compound & space group & method & electronic part of the relative permittivity (ε$_{el}$) \\
\hline
triclinic Cl6 Hf1 Zn1 & P$\bar{1}$ & ML-r²SCAN and r²SCAN+rVV10 & 3.4 \\